Output of a DFT surrogate for possibly hypothetical materials:

Within ML-r²SCAN+rVV10, Cs2SnCl6 [Fm-3m] is found to have an electron effective mass of 0.62 m₀. amorphous Sn0.73In0.27O1.87 was studied in ML-r²SCAN+rVV10 (remark: a learned potential made the glass), where its energy of formation ΔEf equals -1.75 eV per atom.